Estimated by a model fitted to DFT

HfZrO4 (Pc), Ti on Zr's site next to interstitial F, an ordered alloy by ML-estimated HSE06 (remark: shallow levels aren't counted) → (2−/3−) defect level above the top of the valence band 5.15 eV
diamond cubic Si (Fd-3m), interstitial Cr next to interstitial Cu by estimated HSE06 (remark: shallow levels aren't counted) → (2+/+) defect level above the top of the valence band 0.35 eV
diamond (carbon), aluminum-cobalt pair (Al_{C}–Co_{C}) by surrogate HSE06 (remark: shallow levels aren't counted) → (−/2−) defect level above the top of the valence band 4.79 eV
o-hafnium dioxide (Pca21, no. 29), fluorine-indium pair (F_{O}–In_{Hf}) by ML-HSE06 (remark: shallow levels aren't counted) → (+/0) defect level above the top of the valence band 0.41 eV
monoclinic zirconium oxide (P21/c, no. 14), calcium-potassium pair (Ca_{Zr}–K_{i}) by ML-estimated HSE06 (remark: shallow levels aren't counted) → (+/−) defect level above the top of the valence band 1.11 eV
argutite (germanium oxide), arsenic-lithium pair (As_{Ge}–Li_{Ge}) by estimated HSE06 (remark: shallow levels aren't counted) → (2+/+) defect level above the top of the valence band 0.12 eV
4H-silicon carbide, phosphorus-platinum pair (P_{C}–Pt_{C}) by estimated HSE06 (remark: shallow levels aren't counted) → (3+/2+) defect level above the top of the valence band 0.37 eV
β-gallia (C2/m, no. 12), sulfur-chlorine pair (S_{O}–Cl_{i}) by surrogate HSE06 (remark: shallow levels aren't counted) → (0/−) defect level above the top of the valence band 3.6 eV
rutile SnO2 (P42/mnm), In on Sn's site next to interstitial Cu by estimated HSE06 (remark: shallow levels aren't counted) → (2+/+) defect level above the top of the valence band 0.5 eV
hafnon (hafnium orthosilicate), hafnium-selenium pair (Hf_{Si}–Se_{O}) by ML-estimated HSE06 (remark: shallow levels aren't counted) → (+/0) defect level above the top of the valence band 2.06 eV
aluminum nitride, defect pair of the beryllium interstitial and the vanadium interstitial by estimated HSE06 (remark: shallow levels aren't counted) → (4+/3+) defect level above the top of the valence band 1.91 eV
rutile titania, tungsten-manganese pair (W_{Ti}–Mn_{i}) by surrogate HSE06 (remark: shallow levels aren't counted) → (2+/+) defect level above the top of the valence band 2.74 eV
A-type lanthanum(III) oxide, arsenic-gallium pair (As_{La}–Ga_{La}) by ML-predicted HSE06 (remark: shallow levels aren't counted) → (2−/4−) defect level above the top of the valence band 4.38 eV
α-aluminium oxide (R-3c, no. 167), nitrogen-phosphorus pair (N_{O}–P_{Al}) by estimated HSE06 (remark: shallow levels aren't counted) → (+/−) defect level above the top of the valence band 5.51 eV
CuAu-type In0.5Ga0.5As, tin-arsenic pair (Sn_{In}–As_{i}), modeled as an ordered alloy by estimated HSE06 (remark: shallow levels aren't counted) → (2+/0) defect level above the top of the valence band 0.49 eV
2H-tungsten diselenide, sodium-scandium pair (Na_{W}–Sc_{W}) by ML-HSE06 (remark: shallow levels aren't counted) → (0/−) defect level above the top of the valence band 0.61 eV
cubic BAs (F-43m), S on As's site next to interstitial Mn by ML-HSE06 (remark: shallow levels aren't counted) → (0/−) defect level above the top of the valence band 1.7 eV
gallium(III) nitride, chlorine-lithium pair (Cl_{N}–Li_{i}) by estimated HSE06 (remark: shallow levels aren't counted) → (3+/+) defect level above the top of the valence band 2.51 eV
bixbyite indium sesquioxide, silicon-tellurium pair (Si_{In}–Te_{O}) by surrogate HSE06 (remark: shallow levels aren't counted) → (3+/+) defect level above the top of the valence band 1.18 eV
α-quartz silicon dioxide (P3221, no. 154), cadmium-sodium pair (Cd_{Si}–Na_{i}) by surrogate HSE06 (remark: shallow levels aren't counted) → (0/−) defect level above the top of the valence band 1.88 eV
cubic yttrium(III) oxide, aluminum-tin pair (Al_{Y}–Sn_{Y}) by estimated HSE06 (remark: shallow levels aren't counted) → (−/2−) defect level above the top of the valence band 5.33 eV
gallium(III) phosphide, indium-copper pair (In_{Ga}–Cu_{i}) by surrogate HSE06 (remark: shallow levels aren't counted) → (+/−) defect level above the top of the valence band 1.93 eV
BN (F-43m), Ag on B's site next to Hf on B's site by ML-predicted HSE06 (remark: shallow levels aren't counted) → (+/0) defect level above the top of the valence band 1.13 eV
magnesia, bromine-nitrogen pair (Br_{O}–N_{i}) by estimated HSE06 (remark: shallow levels aren't counted) → (2+/+) defect level above the top of the valence band 2.04 eV
wurtzite beryllia (P63mc, no. 186), potassium-scandium pair (K_{Be}–Sc_{Be}) by estimated HSE06 (remark: shallow levels aren't counted) → (0/2−) defect level above the top of the valence band 8.28 eV